- amorphous Al13Bi27Se60: ML-r2SCAN+rVV10 (remark: a learned potential made the glass) dens. 5.56 g/cm3